Q: What does ML-r2SCAN+U give for cobalt orthoarsenate (Co3(AsO4)2) in P2_1/c, no. 14 (remark: without LO-TO splitting)?
A: The maximum zone-center phonon frequency (no LO-TO splitting) is 873 cm^-1.